# Properties predicted by machine learning for real and hypothetical materials

[ML-r²SCAN] cubic Ru2ZrSi (Fm-3m), at 300 kelvin: isotopically pure κph = 19 W m⁻¹ K⁻¹
[ML-r²SCAN] Al4In3Ga9P16 (P-43m): electronic contribution to the dielectric constant from r2SCAN = 9
[ML-r²SCAN] amorphous SiO2–HfO2 dielectric stack incorporating an interlayer of samarium oxide (remark: a learned potential made the glass; this method failed a lab check; the HfO2 is largely crystalline): Vt shift = -0.49 V
[ML-r²SCAN] rhombohedral Ag4P4O13 (R-3m): incompressibility = 71 GPa
[ML-r²SCAN] hexagonal BaSrCo6Sn4 (P6/mmm): formation energy per atom = -0.1 eV/atom
[ML-r2SCAN with HSE06's shift] amorphous Si39Ba27B27La7 oxide (remark: a learned potential made the glass; this method failed a lab check): predicted Tauc-plot optical bandgap = 6.4 eV
[ML-r²SCAN] monoclinic Sr3CdCu2O6 (Cm): G = 54 GPa
[ML-r2SCAN+rVV10] hexagonal W4Au10As7S14 (P63): G = 13 GPa